Estimated by a model fitted to DFT

Within ML-estimated HSE06, Si on Hf's site next to W on Hf's site in HfO2 in Pca21 is found to have a binding energy (positive if they attract) (Si_Hf(-2) + W_Hf(-2) → Si_Hf–W_Hf(-4)) of -0.07 eV. Within ML-estimated HSE06, a complex of Y incorporated on the Ge sublattice and Si incorporated on the Ge sublattice (Y_{Ge}–Si_{Ge}) in α-quartz GeO2 in #152 is found to have a binding energy (positive if they attract) (Si_Ge(0) + Y_Ge(-1) → Si_Ge–Y_Ge(-1)) of 0.2 eV. Within surrogate HSE06, a complex of Zr incorporated on the Ga sublattice and O incorporated on the As sublattice (Zr_{Ga}–O_{As}) in GaAs (gallium arsenide) (remark: shallow levels aren't counted) is found to have a transition level above valence band (+2/0) of 0.44 eV. Within surrogate HSE06, interstitial Hf (Hf_{i}) diffusion in bulk 2H-WSe2 in #194 (4+ charge state) is found to have a migration barrier of 1.71 eV. Within ML-estimated HSE06, a complex of an interstitial Co atom and C incorporated on the O sublattice (Co_{i}–C_{O}) in θ-Al2O3 in #12 (remark: shallow levels aren't counted) is found to have a transition level above valence band (+5/+4) of 0.79 eV. Within ML-predicted HSE06, a complex of an interstitial F atom and vanadium incorporated on the Si sublattice in zinc-blende SiGe (alloy in an ordered configuration) is found to have a binding energy (positive if they attract) (vanadium_Si(0) + F_i(-1) → vanadium_Si–F_i(-1)) of 0.41 eV. A complex of an interstitial Na atom and Y incorporated on the Ti sublattice (Na_{i}–Y_{Ti}) in anatase (TiO2) was studied in estimated HSE06 (remark: shallow levels aren't counted), where its transition level above valence band (+1/0) equals 0.9 eV. S on N's site next to interstitial O in wurtzite GaN in P63mc was studied in ML-estimated HSE06, where its binding energy (positive if they attract) (S_N(+1) + O_i(0) → S_N–O_i(+1)) equals -0.02 eV. Within ML-predicted HSE06, Se on Si's site next to interstitial H in diamond cubic Si in Fd-3m is found to have a binding energy (positive if they attract) (Se_Si(0) + H_i(+1) → Se_Si–H_i(+1)) of 1.77 eV. Within ML-predicted HSE06, a complex of Ta incorporated on the Zr sublattice and Ag incorporated on the Zr sublattice (Ta_{Zr}–Ag_{Zr}) in monoclinic HfZrO4 (hafnium zirconium oxide) in #7 (alloy in an ordered configuration) (remark: shallow levels aren't counted) is found to have a transition level above valence band (+1/0) of 0.71 eV. Within estimated HSE06, a complex of Si incorporated on the Sn sublattice and N incorporated on the O sublattice (Si_{Sn}–N_{O}) in rutile SnO2 in #136 is found to have a binding energy (positive if they attract) (N_O(0) + Si_Sn(0) → N_O–Si_Sn(0)) of 0.12 eV. Within estimated HSE06, a complex of P incorporated on the O sublattice and Mn incorporated on the Zn sublattice (P_{O}–Mn_{Zn}) in ZnO (zinc oxide) is found to have a binding energy (positive if they attract) (between neutral defects) of 0.99 eV. Within ML-r2SCAN, interstitial Ti (Ti_{i}) diffusion in tetragonal ZrO2 in #137 (4+ charge state) is found to have a migration barrier of 2.51 eV. Vacancy-mediated S diffusion on the Mo sublattice in Mo was studied in ML-r2SCAN, where its migration barrier equals 1.42 eV. Within ML-estimated HSE06, interstitial Ni (Ni_{i}) diffusion in orthorhombic YF3 in #62 (1+ charge state) is found to have a migration barrier of 1.21 eV. A complex of the O self-interstitial and an interstitial Cl atom (O_{i}–Cl_{i}) in bixbyite In2O3 in #206 was studied in estimated HSE06, where its binding energy (positive if they attract) (Cl_i(+1) + O_i(0) → Cl_i–O_i(+1)) equals 0.31 eV. Within surrogate HSE06, Mg on Ge's site next to Pt on Ge's site in diamond-cubic Ge in Fd-3m is found to have a binding energy (positive if they attract) (Mg_Ge(-2) + Pt_Ge(+1) → Mg_Ge–Pt_Ge(-1)) of 1.1 eV. Within ML-predicted r2SCAN, vacancy-mediated Fe diffusion on the Zn sublattice in ZnTe (zinc telluride) (neutral charge state) is found to have a migration barrier of 1.31 eV. Within ML-predicted HSE06, a complex of the C self-interstitial and Zn incorporated on the Si sublattice (C_{i}–Zn_{Si}) in 4H-SiC in #186 (remark: shallow levels aren't counted) is found to have a transition level above valence band (+1/0) of 0.68 eV. Within ML-estimated HSE06, interstitial K next to interstitial O in alpha-quartz SiO2 in P3221 is found to have a binding energy (positive if they attract) (between neutral defects) of 5.04 eV. Within ML-estimated HSE06, a complex of Na incorporated on the Mg sublattice and Cl incorporated on the O sublattice (Na_{Mg}–Cl_{O}) in MgO (magnesium oxide) (remark: shallow levels aren't counted) is found to have a transition level above valence band (+1/0) of 0.07 eV. A complex of Ti incorporated on the Mo sublattice and Te incorporated on the S sublattice (Ti_{Mo}–Te_{S}) in 2H-MoS2 in #194 was studied in ML-predicted HSE06, where its binding energy (positive if they attract) (Fermi level at the valence band's top) equals 0.36 eV. Interstitial Mn (Mn_{i}) diffusion in bixbyite Y2O3 in #206 (1+ charge state) was studied in ML-HSE06, where its migration barrier equals 0.83 eV. Within estimated HSE06, a complex of an O-site vacancy and Fe incorporated on the Be sublattice (V_{O}–Fe_{Be}) in bromellite (BeO) (remark: shallow levels aren't counted) is found to have a transition level above valence band (+1/0) of 4.09 eV.